{"formula": "CsRbSiTeS2", "sg": "C2/m", "xc": "ML-r2SCAN", "electronic permittivity by r2SCAN": 3.57}
{"formula": "Ca2Sb2S5", "sg": "Cm", "xc": "ML-r2SCAN and r2SCAN+rVV10", "electronic permittivity": 7.89}
{"formula": "TiCrO3", "sg": "R-3", "xc": "ML-HSE06", "electronic permittivity": 6.28}
{"formula": "LaVO4", "sg": "Cc", "xc": "ML-r2SCAN", "electronic permittivity by r2SCAN": 4.26}
{"formula": "Sr3P6O6N8", "sg": "P-3", "xc": "ML-r2SCAN", "electronic permittivity by r2SCAN": 3.49}
{"formula": "Ba2Mn2HgH6O9", "sg": "P-1", "xc": "ML-HSE06", "electronic permittivity": 3.38}
{"formula": "BiRuS6F7", "sg": "R3", "xc": "ML-HSE06", "electronic permittivity": 3.63}
{"formula": "YBiBa2O6", "sg": "R3", "xc": "ML-r2SCAN", "electronic permittivity": 4.37}